According to ML-r2SCAN meta-GGA, orthorhombic Nb₁₂IrAl₃ [Pmmm, #47] has a volume-specific absorption cross-section σ_abs/V of a small sphere in H₂O (700–1350 nm) of 3.2 μm²/μm³.

At the ML-r2SCAN meta-GGA level, orthorhombic Sr₃Al₄Ge₄ [Immm, #71] shows a volume-specific absorption cross-section σ_abs/V of a small sphere in H₂O (700–1350 nm) of 6.2 μm²/μm³.

At the ML-r2SCAN meta-GGA level, rhombohedral Mg₃Cu₈In [R3m, #160] shows a volume-specific absorption cross-section σ_abs/V of a small sphere in H₂O (700–1350 nm) of 3.1 μm²/μm³.

According to ML-r2SCAN meta-GGA, hexagonal Ca₃Ga₂₁Co₂₆Ni₃Pt₃ [P6₃mc, #186] has a volume-specific absorption cross-section σ_abs/V of a small sphere in H₂O (700–1350 nm) of 4.8 μm²/μm³.

According to ML-r2SCAN meta-GGA, tetragonal W₂Y₂Ge₂N [I4/mmm, #139] has a volume-specific absorption cross-section σ_abs/V of a small sphere in H₂O (700–1350 nm) of 5.8 μm²/μm³.

According to ML-r2SCAN meta-GGA, orthorhombic Y₆Ti₅Au [Immm, #71] has a volume-specific absorption cross-section σ_abs/V of a small sphere in H₂O (700–1350 nm) of 5.4 μm²/μm³.

At the ML-r²SCAN+rVV10 level, La2V5Sb3 [P-3m1] shows a volume-specific absorption cross-section σ_abs/V of a small sphere in H₂O (700–1350 nm) of 5.1 μm²/μm³.

According to ML-r2SCAN meta-GGA, orthorhombic ErTl₂ [Cmmm, #65] has a volume-specific absorption cross-section σ_abs/V of a small sphere in H₂O (700–1350 nm) of 3.6 μm²/μm³.

At the ML-r2SCAN meta-GGA level, hexagonal NbZr₆Ti₂ [P6/mmm, #191] shows a volume-specific absorption cross-section σ_abs/V of a small sphere in H₂O (700–1350 nm) of 3.9 μm²/μm³.

At the ML-r2SCAN meta-GGA level, orthorhombic Zr₄GeN₂ [Cmcm, #63] shows a volume-specific absorption cross-section σ_abs/V of a small sphere in H₂O (700–1350 nm) of 5.2 μm²/μm³.

At the ML-r2SCAN meta-GGA level, tetragonal ErV₂Si₂ [I4/mmm, #139] shows a volume-specific absorption cross-section σ_abs/V of a small sphere in H₂O (700–1350 nm) of 4.6 μm²/μm³.

According to ML-r2SCAN meta-GGA, tetragonal SrZrTiIr₂ [I-4m2, #119] has a volume-specific absorption cross-section σ_abs/V of a small sphere in H₂O (700–1350 nm) of 6.9 μm²/μm³.

According to ML-r2SCAN meta-GGA, Ca2MgPt2Zn3 [Cm] has a volume-specific absorption cross-section σ_abs/V of a small sphere in H₂O (700–1350 nm) of 4.7 μm²/μm³.

According to ML-r2SCAN meta-GGA, Zr3AlC4 [Pm-3m] has a volume-specific absorption cross-section σ_abs/V of a small sphere in H₂O (700–1350 nm) of 7.7 μm²/μm³.

According to ML-r2SCAN meta-GGA, orthorhombic Y₂Zn₃Ga [Pmm2, #25] has a volume-specific absorption cross-section σ_abs/V of a small sphere in H₂O (700–1350 nm) of 6.6 μm²/μm³.

At the ML-r2SCAN meta-GGA level, Sc2SnSi [P21/m] shows a volume-specific absorption cross-section σ_abs/V of a small sphere in H₂O (700–1350 nm) of 6.9 μm²/μm³.